# Learned estimates of DFT results for materials that may not exist (not simulated directly)

[ML-r2SCAN and r2SCAN+rVV10] BiO(PO3) (Pcca, No. 54): ion-clamped dielectric constant = 4.08
[ML-HSE06] MgCdZnAs2 (P21/m, No. 11): predicted Eg = 0.75 eV
[ML-HSE06] Rb2ZrSi2O7 (11-2) (P21/m, No. 11), from the bulk band edges: ionisation energy = 7.31 eV
[ML-r²SCAN] Ti10Fe7ReSi (Pmmm, No. 47): electrical resistivity at 300 K = 18.1 μΩ-cm